However they are worded, all statements below give machine-learned estimates of the named method's results, not calculations or measurements. Some random noise has been added.

In this work, the segregation energy per atom (most stable interface position minus a position inside the semiconductor) for the Au_i defect where amorphous Y0.6B0.4O1.5 meets Si(001) (remark: an idealized interface; a learned potential made the glass) at the ML-r2SCAN level is -1.0 eV.
This section concerns an extra Pt atom between lattice sites sitting between the Lu film and the SiGe(110) surface (remark: an idealized interface), whose interfacial segregation energy in ML-r2SCAN is -2.7 eV.
Evaluating the segregation energy for amorphous SrO on SiGe(001) with the In_Si substitutional defect at the interface (remark: an idealized interface; a learned potential made the glass) with ML-r2SCAN gives -0.4 eV.
Note on a substitutional Mg atom at the interface between Hf and SiGe(001) (remark: an idealized interface): bulk-to-interface transfer energy (dopant energy at the best interface site minus that in the semiconductor) with ML-r2SCAN is -3.02 eV.
For Zn at an interstitial site sitting between the Cu3Se2 film and the Si(001) surface (remark: an idealized interface), we find the ML-r2SCAN segregation energy (negative when the best interface site is more stable than a site inside the semiconductor) to be -2.1 eV.
The ML-r2SCAN result for the bulk-to-interface segregation energy of interstitial vanadium at the interface that SiGe(110) forms with Mo3Ge (remark: an idealized interface) is about -2.7 eV.
The ML-r2SCAN bulk-to-interface transfer energy (dopant energy at the best interface site minus that in the semiconductor) for a single Ru interstitial placed at the amorphous Hf0.7Al0.3O1.59N0.18-on-SiGe(001) interface (remark: an idealized interface; a learned potential made the glass) is -0.3 eV.
At the ML-r2SCAN level, the best-site segregation energy for CaBi2 on Si(001) with the Cr interstitial at the interface (remark: an idealized interface) is -1.2 eV.
This section concerns an interface between ScIn3 (relaxed from COD 1539387) and Si(001) containing the Au interstitial (remark: an idealized interface), whose segregation energy (negative when the best interface site is more stable than a site inside the semiconductor) in ML-r2SCAN is about -2.5 eV.
